Predictions of a model fitted to DFT for possibly hypothetical materials

When Ru<sub>3</sub>ZnAl<sub>3</sub> intermetallic in Cmmm is calculated with ML-r2SCAN, the cohesive energy is 5.06 eV/atom.

When Ca<sub>4</sub>Al<sub>4</sub>ZnIn<sub>3</sub>Cu<sub>10</sub> in R-3m is calculated with ML-r2SCAN, the cohesive energy is 3.47 eV/atom.

When Yb4MgInSi2Ge2 in Pbam is calculated with ML-r2SCAN, the cohesive energy is 3.59 eV/atom.

We ran ML-r2SCAN on Zn<sub>5</sub>P<sub>2</sub>Al in Pbam and found that its cohesive energy is 2.31 eV/atom.

We ran ML-r2SCAN on FHf<sub>4</sub>Rh<sub>5</sub> in R-3 and found that its cohesive energy is 6.65 eV/atom.

When Ca<sub>3</sub>Mn<sub>2</sub>Ag<sub>8</sub>Pt<sub>2</sub> intermetallic in C2/m is calculated with ML-r2SCAN, the cohesive energy is 3.44 eV/atom.

We ran ML-r2SCAN on tantalum vanadium germanide (Ta<sub>4</sub>VGe<sub>3</sub>) in I4/mcm and found that its cohesive energy is 6.48 eV/atom.

We ran ML-r2SCAN on Ca6Mg2Zn31Ga4 in Cmcm and found that its cohesive energy is 1.97 eV/atom.